Neural-network predictions for materials that may not exist (not first-principles results):

[ML-RPBE] ZnIn2Sc2 (Immm), (011) facet: DFT-RPBE CO adsorption energy = -1.19 eV
[ML-RPBE] AgGa4 (P2/m), (001) facet: RPBE ΔE_ads(*H) = 0.44 eV
[ML-BEEF-vdW, on RPBE's structures] Co3FeLa2Si4 (P-4m2), (001) facet: E_ads of CO (BEEF-vdW) = -1.48 eV
[ML-r2SCAN] InAg3 (P63/mmc), (10-10) facet: ΔE_ads(NH3) at the r²SCAN level = -0.52 eV
[an ML model of the study of adsorption in HSE06 (starting from r2SCAN's structures)] ZnPt5Fe4 (P4/mmm), (001) facet: HSE06 adsorption energy of H2O = -0.43 eV
[an ML model of the study of adsorption in HSE06 (starting from r2SCAN's structures)] Hf2Th3N4 (P-3m1), (10-13) surface: adsorption energy E_ads of H at the HSE06 level = -1.30 eV
[ML-r2SCAN] Hg2GeSiP4 (I-4), (110) facet: adsorption energy E_ads of H at the r2SCAN level = -0.34 eV
[an ML model of the study of adsorption in HSE06+D4 (starting from r2SCAN's structures)] Hf4NiN2 (Cmcm), (010) surface: HSE06+D4 adsorption energy of sulfur = -3.88 eV